{"formula": "La8ZrBi3Te4", "sg": "R-3m", "xc": "ML-r2SCAN+rVV10", "ε2^inter(1 eV)": 8.9}